Surrogate-model predictions for known or invented materials (not first-principles results)

ML-r²SCAN with HSE06 band edges predicts that LaGa2 on diamond(111) (remark: this method failed a lab check) has an n-type SBH of 3.95 eV.